Machine-learning estimates, not calculations

[estimated r2SCAN+rVV10] RbDyO2(10-14) [R-3m] on PrOCl(001) [P4/nmm]: work of separation = 0.35 J/m²
[estimated r2SCAN+rVV10] Pm-3m LaPb3(100) on P63/mmc Lu(0001): work of separation = 2.26 J/m²
[estimated r2SCAN+rVV10] TbTe(100) [Fm-3m] on Cd(0001) [P6_3/mmc]: work of separation = 0.78 J/m²
[estimated r2SCAN+rVV10] P42/mnm CrO2(110) on P-3m1 PtTe2(0001): work of separation = 0.72 J/m²
[estimated r2SCAN+rVV10] Ima2 Ba2In2O5(100) on P63/mmc AgAlO2(10-10): work of separation = 1.36 J/m²
[estimated r2SCAN+rVV10] Pm-3m TbMg(100) on P6/mmm ThIr5(10-10): work of separation = 4.14 J/m²
[estimated r2SCAN+rVV10] Pnnm CuSe2(010) on P63/mmc K3Sb(10-11) (remark: this method failed a lab check: work of separation): work of separation = 0.75 J/m²
[estimated r2SCAN+rVV10] K(110) on Sr-ended SrZrO3(010) (orthorhombic perovskite structure) (remark: this method failed a lab check: a work of adhesion's change between two substrates): work of separation = 0.37 J/m²
[estimated r2SCAN+rVV10] Ti2N(210) [P4_2/mnm] on MnPt(110) [P4/mmm]: work of separation = 3.71 J/m²
[estimated r2SCAN+rVV10] Bi(01-12) [R-3m] on FeP2(010) [Pnnm] (remark: this method failed a lab check: work of separation): work of separation = 1.15 J/m²
[estimated r2SCAN+rVV10] TiAl3(101) [I4/mmm] on La2SiO5(10-1) [P2_1/c] (remark: this method failed a lab check: work of separation): work of separation = 1.43 J/m²
[estimated r2SCAN+rVV10] P213 RhSi(100) on F-43m ThNiSn(100) (remark: this method failed a lab check: work of separation): work of separation = 3.03 J/m²
[estimated r2SCAN+rVV10] Ti3AlN(100) [Pm-3m] on Ir2Si(001) [Pnma]: work of separation = 4.29 J/m²
[estimated r2SCAN+rVV10] ZrSiSe(001) [P4/nmm] on Ba2ZrS4(001) [I4/mmm] (remark: this method failed a lab check: work of separation): work of separation = 0.41 J/m²
[estimated r2SCAN+rVV10] CdTe(110) [F-43m] on PbTiO3(100) [P4mm]: work of separation = 0.45 J/m²
[estimated r2SCAN+rVV10] P4/mbm V3B2(100) on Im-3m Nb(100): work of separation = 5.02 J/m²
[estimated r2SCAN+rVV10] PtGe(011) [Pnma] on ZnGa2Se4(100) [I-4] (remark: this method failed a lab check: work of separation): work of separation = 0.57 J/m²
[estimated r2SCAN+rVV10] CoAl(100) [Pm-3m] on AlInAs2(100) [P-4m2] [zincblende (110)] (remark: this method failed a lab check: work of separation): work of separation = 3.63 J/m²
[estimated r2SCAN+rVV10] I4/mmm TiGa3(001) on P63mc GaN(10-10) (remark: this method failed a lab check: work of separation): work of separation = 2.08 J/m²
[estimated r2SCAN+rVV10] I-4 Ni3P(100) on R-3m B6P(10-11) (remark: this method failed a lab check: work of separation): work of separation = 3.5 J/m²
[estimated r2SCAN+rVV10] Ca4As2O(101) [I4/mmm] on CaI2(0001) [P-3m1]: work of separation = 0.27 J/m²
[estimated r2SCAN+rVV10] SmRh(110) [Pm-3m] on Ag2BaGeS4(001) [I-42m] (remark: this method failed a lab check: work of separation): work of separation = 1.56 J/m²
[estimated r2SCAN+rVV10] Fddd InOF(101) on Fm-3m LiI(110): work of separation = 0.83 J/m²
[estimated r2SCAN+rVV10] Hf(10-10) [P6_3/mmc] on CdO(100) [Fm-3m] (remark: this method failed a lab check: work of separation): work of separation = 3.09 J/m²